Machine-learning estimates, not calculations

hexagonal SrPd$_5$ (11$\bar{2}$1) deposited on bcc Mo (111) / ML-r2SCAN+rVV10 / W$_{sep}$ 3.65 J/m2